Compound & Space group & Theory & Electronic permittivity \\
\hline
trigonal SrMn2F6 & P-31m & ML-HSE & 2.09 \\